Read every value below as a machine-learned estimate of what the stated method would give, not as a calculation or measurement. Some random noise has been added.

At the surrogate r2SCAN level, the interfacial segregation energy (energy at the preferred interface site, taking the semiconductor interior as zero) for one vanadium atom in an interstitial position at an interface site in the VSi2/Si(110) stack (remark: an idealized interface) is -2.61 eV.
For a system consisting of Nb3Pt on Si(110) with S at an interstitial site at the interface (remark: an idealized interface), the surrogate r2SCAN dopant segregation energy (positive if the dopant prefers the semiconductor interior to every interface site) is -2.1 eV.
Entry for the Bi(0001)/Ti2N(111) (anti-rutile structure) junction incorporating F impurities at 1.0e15 cm⁻² (remark: not checked against measurements): surrogate r2SCAN work of separation = 0.1 J/m².
This section concerns an extra Pd atom between lattice sites at the interface that SiGe(001) forms with ZrC (rock salt) (remark: an idealized interface), whose segregation energy per atom (most stable interface position minus a position inside the semiconductor) in surrogate r2SCAN is about -2.0 eV.
Within surrogate r2SCAN, the interfacial work of separation for the TiAl(101)/orthorhombic perovskite-type CaZrO3(001) stack with 9.8 atoms/nm² of Cl between the layers (remark: not checked against measurements) comes to about 0.3 J/m².
When AgMg(110) on MoB2(10-14) (rhombohedral MoB2 structure) with N at an areal density of 12.8 nm^-2 where the two meet (remark: this method has passed no lab check, and failed one on pairs that react) is treated with surrogate r2SCAN+rVV10, the relaxed separation work (lower of the values for leaving the impurity on the film or on the substrate) is 2.6 J/m².
Going by surrogate r2SCAN, the relaxed work of separation (cost per unit area of detaching the film, with the impurity on the more favourable face) for Pd(111) on Hf-ended orthorhombic perovskite-type SrHfO3(101) with a sheet density of 1.4e15 F atoms per cm² between them (remark: not checked against measurements) should be 1.4 J/m².
For a single Zn3AlV defect in germanium, we find the surrogate HSE06 total binding energy (energy released on assembling the neutral cluster from isolated neutral defects) to be 3.08 eV.
Surrogate HSE06 predicts the defect-pair binding energy (all species neutral, positive for attraction) for the centre in SiGe resulting from the capture of the Nb interstitial by a single Ge vacancy to be 2.9 eV.
Modelling the Cl_Se substitutional defect and the Fe_Zn substitutional defect on neighbouring sites in zinc-blende ZnSe with surrogate HSE06, one finds that the neutral-state binding energy is 0.88 eV.
